Approximate values from a learned model:

[ML-r2SCAN+rVV10 with HSE06 band edges] Cd(0001) bonded to CeO2(110): electron barrier = 0.93 eV